Surrogate-model predictions

Formula	Space group	System	Theory	Result
InGaZnO4	P2/m	Na on Zn's site next to Te on O's site, an ordered alloy	ML-predicted HSE06	binding energy of the complex (isolated defects minus complex) for neutral pair from neutral constituents 1.56 eV
monoclinic HfO2	P21/c	Ta on Hf's site next to interstitial Mn	ML-estimated HSE06	binding energy of the complex (isolated defects minus complex) for EF at midgap -0.01 eV